Predictions of a model fitted to DFT for possibly hypothetical materials:

formula & space group & system & functional & remark & result \\
\hline
In3AlN4 & P-43m & N on Al's site & ML-r2SCAN with HSE06 band edges & further charges may be stable & transition level above valence band (0/-1) 1.84 eV \\
amorphous SiO$_{2}$/HfO$_{2}$ with a mixed-oxide dipole layer (50% Gd, 50% Nb) & - & - & ML-DFT-r2SCAN & a learned potential made the glass; this method failed a lab check; the HfO2 is largely crystalline & threshold shift -0.208 V \\
LaCuS$_{2}$ & Pnma, No. 62 & copper monovacancy & ML-r2SCAN with HSE06 band edges & further charges may be stable & transition level above valence band (0/-1) 0.08 eV \\
BaAs3 & C2/m & - & ML-r2SCAN+rVV10 & without LO-TO splitting & highest zone-center phonon frequency 260 cm⁻¹ \\
melt-quenched amorphous Si$_{22.3}$Sr$_{20.6}$O$_{40.5}$N$_{16.5}$ & - & - & ML-DFT-r2SCAN & a learned potential made the glass & estimated gap with tail states 2.99 eV \\
CaGeN$_{2}$(001) covered by Au(111) & - & - & ML-r2SCAN+rVV10 with HSE06 band edges & this method failed a lab check & electron barrier 2.82 eV \\
Na3Zr40InAg7Bi21 & I-4 & - & ML-DFT-r2SCAN & - & plasma frequency 1.54 eV \\
InAl$_{3}$As$_{4}$ & P-43m, No. 215 & chromium at the aluminum position & an ML model of the study of a defect (r2SCAN, against HSE06's band edges, with one trapped carrier's self-interaction removed) & further charges may be stable & defect's formation energy in mid-gap, under the growth that favours it 1.30 eV \\
ScIr & Cmmm & (010) surface & an ML model of the study of adsorption in HSE06 (starting from r2SCAN's structures) & - & adsorption energy of CO by HSE06 -2.36 eV \\
NiAgBiTeO$_{6}$ & Pc, No. 7 & - & ML-DFT-HSE06 & - & estimated band gap 3.48 eV \\
HfO$_{2}$(001) (Pbca)/Sb$_{2}$S$_{3}$(100) interface & - & - & ML-r2SCAN+rVV10 & this method failed a lab check & work of separation 0.54 J/m² \\
Cl$_{6}$LuTm & No. 148 & - & ML-DFT-r2SCAN & - & mean electron effective mass 1.80 electron masses \\
Ce$_{2}$Al$_{7}$V$_{7}$Ga$_{2}$Ag$_{2}$ & P4mm, No. 99 & - & ML-r2SCAN, from the Fermi surface & - & mean plasma frequency 2.11 eV \\
amorphous SiO$_{2}$/HfO$_{2}$ with a mixed-oxide dipole layer (75% Te, 25% Sr) & - & - & ML-DFT-r2SCAN & a learned potential made the glass; this method failed a lab check; the HfO2 is largely crystalline & threshold shift -0.893 V \\
Cu2CdSiTe2Se2 & Fmm2 & Cu on Se's site & ML-r2SCAN+rVV10 with HSE06 band edges & further charges may be stable & transition level above valence band (0/-1) 0.73 eV \\
PdSeO$_{3}$ & P2$_{1}$/m, No. 11 & chlorine at the oxygen position & ML-r2SCAN+rVV10 with HSE06 band edges & further charges may be stable & transition level above valence band (+1/0) 1.22 eV \\
ZrTi2Ni2Pt2As4 & I-4m2 & - & ML-DFT-HSE06 & - & estimated band gap 0.49 eV \\
BaGd$_{2}$(SeO$_{3}$)$_{4}$ & P-1, No. 2 & - & ML-r2SCANh & without LO-TO splitting & highest zone-center phonon frequency 881 cm⁻¹ \\
HfSiO$_{4}$ with a crystalline HfC overlayer & - & - & ML-DFT-r2SCAN & a learned potential made the glass; this method failed a lab check & effective work function 4.71 eV \\
GdLuCu$_{2}$O$_{2}$S$_{2}$ & P4mm, No. 99 & - & ML-r2SCANh & - & static dielectric constant 19.2 \\
amorphous SiO$_{2}$/HfO$_{2}$ with a mixed-oxide dipole layer (75% Sr, 25% Ra) & - & - & ML-DFT-r2SCAN & a learned potential made the glass; this method failed a lab check; the HfO2 is largely crystalline & threshold shift -1.192 V \\
Mg$_{6}$Au$_{3}$N & P2$_{1}$/c, No. 14 & - & ML-DFT-HSE06 & - & estimated band gap 0.00 eV \\
CaSr$_{2}$O$_{3}$ & Immm, No. 71 & nitrogen at the oxygen position & ML-r2SCAN with HSE06 band edges & further charges may be stable & transition level above valence band (+1/0) 1.04 eV \\
C$_{8}$H$_{18}$N$_{2}$NiP$_{2}$Se$_{2}$ & P2$_{1}$/c, No. 14 & - & ML-r2SCAN+rVV10 & - & mean electron effective mass 9.4 electron masses \\
Nd$_{2}$Zn$_{2}$Cd$_{7}$Ge$_{3}$As$_{2}$P$_{10}$ & P-1, No. 2 & at 300 K & ML-DFT-r2SCAN & - & isotopically pure lattice thermal conductivity 1.68 W/(m K) \\
Be$_{3}$Ga$_{2}$Ge$_{6}$O$_{18}$ & P6/mcc, No. 192 & - & ML-DFT-HSE06 & - & estimated band gap 4.88 eV \\
C$_{12}$H$_{15}$O$_{2}$S$_{4}$Sb & P-1, No. 2 & (010)-oriented surface & ML-DFT-r2SCAN & - & ionization potential 5.04 eV \\
Cr$_{2}$AlC in contact with Ge(001) & - & - & ML-DFT-r2SCAN & - & interface energy 1.26 J/m² \\
Pb3S2Br2 & C2/m & - & ML-DD-r2SCANH with spin-orbit coupling & - & estimated band gap 2.03 eV \\
Si$_{2}$N$_{2}$O(100)/Ca$_{3}$VN$_{3}$(100) & - & - & ML-r2SCAN+rVV10 with HSE06 band edges & - & valence offset (film less substrate) -3.49 eV \\
LaPd3Al5 & Cmcm & - & ML-DFT-r2SCAN & - & formation energy -0.80 eV per atom \\
MgAl$_{2}$O$_{4}$(110)/SrAu$_{2}$O$_{4}$(100) interface & - & - & ML-r2SCAN+rVV10 & this method failed a lab check & work of separation 2.51 J/m² \\